{"compound": "La3InO6 (12-1)", "space_group": "P21/c, No. 14", "system": "from the bulk band edges", "method": "ML-DFT-r2SCAN", "EA [eV]": 1.30}
{"compound": "TlScMo2O8", "space_group": "P-3m1", "system": "(10-14) surface, from the bulk band edges", "method": "ML-DFT-HSE06", "EA [eV]": 3.96}
{"compound": "Bi3NbS7 (010)", "space_group": "P-1, No. 2", "system": "from the bulk band edges", "method": "ML-DFT-HSE06", "EA [eV]": 4.79}
{"compound": "ZnSe2 (110)", "space_group": "Pa-3, No. 205", "system": "from the bulk band edges", "method": "ML-DFT-HSE06", "EA [eV]": 3.88}